Machine-learning estimates, not calculations

{"compound": "2H-WSe2", "space_group": "P63/mmc", "system": "one N atom in place of a host Se atom immediately neighbouring Re occupying one W site", "method": "ML-estimated HSE06", "pair binding energy at total charge 0 [eV]": 0.42}
{"compound": "α-quartz GeO2", "system": "nearest-neighbour configuration of the N-on-O substitution and I at a site normally held by O", "method": "estimated HSE06", "binding energy of the complex formed via I_O(+1) + N_O(+2) → I_O–N_O(+3) [eV]": -0.23}
{"compound": "bulk hexagonal BN", "system": "nearest-neighbour pair of the Fe_i defect and a single Cu interstitial", "method": "surrogate HSE06", "reaction energy gain for Cu_i(+1) + Fe_i(+2) → Cu_i–Fe_i(+3) [eV]": -1.4}
{"compound": "4H-SiC", "system": "nearest-neighbour pair of the B_C substitutional defect and Sn substituting for Si", "method": "ML-estimated HSE06", "neutral-state association energy [eV]": 0.44}
{"compound": "B3 AlAs", "system": "Be_i-Cr_i pair", "method": "surrogate HSE06", "fixed-charge binding energy for Be_i(0) + Cr_i(+1) → Be_i–Cr_i(+1) [eV]": 0.65}
{"compound": "monoclinic Ga2O3", "system": "Mo_Ga substitutional defect and the Si_Ga substitutional defect side by side", "method": "surrogate HSE06", "binding energy (attraction positive) for Mo_Ga(+3) + Si_Ga(+1) → Mo_Ga–Si_Ga(+4) [eV]": -0.87}
{"compound": "wurtzite GaN", "system": "nearest-neighbor pair of Ta at a Ga site and Sc in place of one Ga atom", "method": "estimated HSE06", "binding energy of the pair in charge state +1 [eV]": 0.27}
{"compound": "zincite (ZnO)", "system": "interstitial Zn next to interstitial Zn", "method": "ML-HSE06", "energy lowering upon pairing, Zn_i(+2) + Zn_i(+2) → Zn_i–Zn_i(+4) [eV]": -1.61}
{"compound": "zinc-blende SiGe", "system": "O on Si's site next to interstitial Cu, an ordered alloy", "method": "ML-predicted HSE06", "binding energy (Fermi level at the valence band's top) [eV]": 0.28}
{"compound": "cubic Y2O3", "system": "nearest-neighbor pair of Zr substituting for Y and C substituting for Y", "method": "estimated HSE06", "energy lowering upon pairing, C_Y(+2) + Zr_Y(+1) → C_Y–Zr_Y(+3) [eV]": 0.14}
{"compound": "Ge (germanium)", "system": "N interstitial complexed with a vanadium interstitial", "method": "estimated DFT-HSE06", "association energy for neutral defects (energy released on pairing) [eV]": 1.9}
{"compound": "α-quartz SiO2", "system": "H at an interstitial site directly beside the Zn_Si substitutional defect", "method": "estimated HSE06", "energy lowering upon pairing, Zn_Si(0) + H_i(+1) → Zn_Si–H_i(+1) [eV]": 1.26}
{"compound": "diamond cubic Si", "space_group": "Fd-3m", "system": "nearest-neighbor pair of an oxygen atom occupying a silicon site and cadmium substituting for silicon", "method": "estimated HSE06", "energy released by the reaction Cd_Si(0) + O_Si(+1) → Cd_Si–O_Si(+1) [eV]": 2.44}
{"compound": "θ-Al2O3", "space_group": "C2/m", "system": "Mg on Al's site next to Se on O's site", "method": "ML-HSE06", "binding energy when E_F lies at the valence band's top [eV]": 2.86}
{"compound": "monoclinic HfO2", "space_group": "P21/c", "system": "I on the O sublattice next to the Hf monovacancy", "method": "estimated HSE06", "complex binding energy, I_O(+1) + v_Hf(-4) → I_O–v_Hf(-3) [eV]": 3.76}
{"compound": "bixbyite In2O3", "space_group": "Ia-3", "system": "Cl_O-V_O complex", "method": "ML-estimated HSE06", "binding energy for Cl_O(+1) + v_O(+2) → Cl_O–v_O(+3) [eV]": -0.49}
{"compound": "C", "space_group": "Fd-3m", "system": "nearest-neighbour pair of one S atom in place of a host C atom and one F atom in an interstitial position", "method": "estimated HSE06", "binding energy (positive if they attract) (S_C(0) + F_i(-1) → S_C–F_i(-1)) [eV]": 1.03}
{"compound": "fluorite CaF2", "system": "Cu substituting for Ca and an empty Ca lattice site side by side", "method": "ML-predicted HSE06", "binding energy of the pair in charge state +1 [eV]": 0.97}
{"compound": "hexagonal La2O3", "system": "Al in place of one La atom paired with Si replacing a La atom", "method": "ML-estimated HSE06", "binding energy (attraction positive) for Al_La(0) + Si_La(-1) → Al_La–Si_La(-1) [eV]": 0.33}
{"compound": "rutile TiO2", "space_group": "P42/mnm", "system": "C_i interstitial beside phosphorus replacing a titanium atom", "method": "ML-estimated HSE06", "charge-conserving binding energy for P_Ti(+1) + C_i(-1) → P_Ti–C_i(0) [eV]": 1.08}
{"compound": "HfSiO4", "space_group": "I41/amd", "system": "N_O-Sc_Hf complex", "method": "ML-HSE06", "reaction energy gain for N_O(+5) + Sc_Hf(-1) → N_O–Sc_Hf(+4) [eV]": 2.3}
{"compound": "β-Si3N4", "system": "interstitial Na adjacent to the Y_Si substitutional defect", "method": "ML-predicted HSE06", "binding energy of the pair in charge state -2 [eV]": 0.14}
{"compound": "monoclinic ZrO2", "system": "nearest-neighbour configuration of O substituting for Zr and an extra Cu atom between lattice sites", "method": "ML-predicted HSE06", "stabilization energy of the pair in O_Zr(0) + Cu_i(+2) → O_Zr–Cu_i(+2) [eV]": 1.24}
{"compound": "rock-salt MgO", "system": "B atom occupying a Mg site paired with Te replacing an O atom", "method": "ML-estimated HSE06", "fixed-charge binding energy for B_Mg(0) + Te_O(0) → B_Mg–Te_O(0) [eV]": 1.82}